Rough figures, taken from calculations and perturbed at random

| formula | symmetry | case | theory | energy lowering upon pairing, Li_Be(-1) + H_i(-1) → Li_Be–H_i(-2) [eV] |
|---|---|---|---|---|
| wurtzite BeO | P63mc | Li substituting for Be and the H interstitial on neighbouring sites | approximate HSE06 | 0.47 |